Estimates for ideal, clean interfaces

Within ML-predicted r2SCAN+rVV10, ilmenite-type calcium stannate (10-14) covered by tetragonal Sr₃Ti₂O₇ (001) is found to have an ideal work of separation (W_sep) of 0.8 J m⁻².

cubic lutetium monosulfide (100) covered by cubic ruthenium aluminide (100) was studied in ML-predicted r2SCAN+rVV10, where its ideal work of separation (W_sep) equals 3.4 J m⁻².

Within ML-predicted r2SCAN+rVV10, cubic argon (111) covered by hexagonal tantalum diboride (0001) (remark: this method failed a lab check: work of separation) is found to have an ideal work of separation (W_sep) of 0.3 J m⁻².

Pm-3m TmAu(111) on P-31c Ti6O(0001) was studied in ML-predicted r2SCAN+rVV10, where its ideal work of separation (W_sep) equals 3.2 J m⁻².

Within ML-predicted r2SCAN+rVV10, tetragonal Mo₃B₂ (201) covered by cubic YZn (110) is found to have an ideal work of separation (W_sep) of 3.6 J m⁻².

I4/mcm V5Si3(101) on C2/m Nb2Se(100) was studied in ML-predicted r2SCAN+rVV10, where its ideal work of separation (W_sep) equals 2.9 J m⁻².

trigonal tellurium (10-10) covered by δ-Ni₂Si (001) was studied in ML-predicted r2SCAN+rVV10 (remark: this method failed a lab check: work of separation), where its ideal work of separation (W_sep) equals 1.8 J m⁻².

I4/mmm In(110) on Fddd TiSi2(111) was studied in ML-predicted r2SCAN+rVV10, where its ideal work of separation (W_sep) equals 1.3 J m⁻².

Im-3m Fe(110) on Pm-3m LaSn3(100) was studied in ML-predicted r2SCAN+rVV10, where its ideal work of separation (W_sep) equals 2.7 J m⁻².

Within ML-predicted r2SCAN+rVV10, rhombohedral gallium oxide (0001) covered by ε-ZnO₂H₂ (010) is found to have an ideal work of separation (W_sep) of 1.6 J m⁻².

Within ML-predicted r2SCAN+rVV10, tetragonal Nb₅Se₄ (100) covered by L21 Co₂FeAl (111) is found to have an ideal work of separation (W_sep) of 2.4 J m⁻².

Within ML-predicted r2SCAN+rVV10, tetragonal zinc phosphide (100) covered by hexagonal Sc₅Ge₃ (10-10) (remark: this method failed a lab check: work of separation) is found to have an ideal work of separation (W_sep) of 2.4 J m⁻².

monoclinic tantalum diantimonide (10-1) covered by hexagonal Sc₅Si₃ (10-10) was studied in ML-predicted r2SCAN+rVV10, where its ideal work of separation (W_sep) equals 2 J m⁻².

hexagonal titanium (0001) covered by hexagonal Pd₂Ge (11-21) was studied in ML-predicted r2SCAN+rVV10, where its ideal work of separation (W_sep) equals 4.1 J m⁻².

Within ML-predicted r2SCAN+rVV10, trigonal SrZn₂As₂ (0001) covered by tetragonal thallium tetrafluoroaluminate (001) is found to have an ideal work of separation (W_sep) of 0.3 J m⁻².

cubic gallium nitride (110) covered by tetragonal NbPd₃ (101) was studied in ML-predicted r2SCAN+rVV10 (remark: this method failed a lab check: work of separation), where its ideal work of separation (W_sep) equals 4.1 J m⁻².

Within ML-predicted r2SCAN+rVV10, CsCl-type NdCd (110) covered by CsCl-type TmTl (110) is found to have an ideal work of separation (W_sep) of 2.1 J m⁻².

Within ML-predicted r2SCAN+rVV10, cubic barium fluoride (110) covered by cubic titanium nitride (100) (remark: this method failed a lab check: work of separation) is found to have an ideal work of separation (W_sep) of 0.6 J m⁻².

hexagonal titanium diboride (10-12) covered by cubic scandium trialuminide (110) was studied in ML-predicted r2SCAN+rVV10, where its ideal work of separation (W_sep) equals 3.4 J m⁻².

rhombohedral copper indium oxide (11-20) covered by monoclinic titanium trisulfide (10-1) was studied in ML-predicted r2SCAN+rVV10, where its ideal work of separation (W_sep) equals 0.7 J m⁻².

Within ML-predicted r2SCAN+rVV10, cubic hafnium carbide (100) covered by monoclinic hafnium tritelluride (001) is found to have an ideal work of separation (W_sep) of 0.7 J m⁻².

Within ML-predicted r2SCAN+rVV10, D0a TaNi₃ (100) covered by tetragonal CoGa₃ (111) is found to have an ideal work of separation (W_sep) of 3.3 J m⁻².

Pa-3 PdAs2(110) on P-4m2 AlInAs2(100) [zincblende (110)] was studied in ML-predicted r2SCAN+rVV10 (remark: this method failed a lab check: work of separation), where its ideal work of separation (W_sep) equals 1.4 J m⁻².

Within ML-predicted r2SCAN+rVV10, Fm-3m Pd(111) on P4/mmm TiAlN2(001) [rock salt (100)] is found to have an ideal work of separation (W_sep) of 3.5 J m⁻².